Crystal; Symmetry; Theory; Long-wavelength refractive index
Cs1 N7 Ta4; Pnma; ML-r2SCAN shifted to the HSE06 gap; 2.66
NaYSe2; R-3m; ML-r2SCAN+rVV10 shifted to the HSE06 gap; 2.34